These calculated values have been blurred a little, so none is exact

[approximate HSE06] Hf0.5Zr0.5O2 in hafnia's polar orthorhombic form, with Hf and Zr in alternate (001) planes, W-on-Hf substitution directly beside the Y-on-Hf substitution: transition level above valence band (-1/-2) = 4.34 eV